Surrogate-model predictions

## orthorhombic perovskite BaPbO3(121)/cubic BaZrO3(110) interface
surrogate r2SCAN+rVV10 results
work of separation: 2.75 J/m²

## Ru(0001) on PbWO4(001) (scheelite structure)
surrogate r2SCAN+rVV10 results
remark: this method failed a lab check: a work of adhesion's change between two substrates
work of separation: 1.25 J/m²

## P4132 Ta3Al2C(100) on Fm-3m SrPo(100)
surrogate r2SCAN+rVV10 results
remark: this method failed a lab check: work of separation
work of separation: 1.5 J/m²

## full-Heusler Co2MnAl(110)/cubic SrPd2(100) interface
surrogate r2SCAN+rVV10 results
work of separation: 2.8 J/m²

## monoclinic Ni3Sn4(001)/bct In(101) interface
surrogate r2SCAN+rVV10 results
work of separation: 1.39 J/m²

## AlB2-type ThNi2(10-11)/tetragonal CoPt(100) interface
surrogate r2SCAN+rVV10 results
work of separation: 4.35 J/m²

## monoclinic BiO2(100)/tetragonal BaSrTi2O6(100) [perovskite (110)] interface
surrogate r2SCAN+rVV10 results
work of separation: 0.79 J/m²

## Pnnm NiSb2(010) on Pm-3m CoAl(100)
surrogate r2SCAN+rVV10 results
work of separation: 3.59 J/m²

## Pm-3n W(110) on Pm-3m SrTl(100)
surrogate r2SCAN+rVV10 results
work of separation: 2.75 J/m²

## cubic Cu3Au(100)/full-Heusler Co2MnAl(100) interface
surrogate r2SCAN+rVV10 results
work of separation: 3.54 J/m²

## Fm-3m Pb(111) on I4/mmm TiAl3(101)
surrogate r2SCAN+rVV10 results
work of separation: 1.85 J/m²

## tetragonal MoO2(100)/monoclinic As2S3(010) interface
surrogate r2SCAN+rVV10 results
remark: this method failed a lab check: work of separation
work of separation: 0.27 J/m²